Estimates from a network trained on simulations for possibly hypothetical materials (not simulated directly)

ML-r2SCAN with HSE06 band edges predicts that AlSb(001) contacted by ScRh3 (remark: this method failed a lab check) has an electron barrier of 0.92 eV.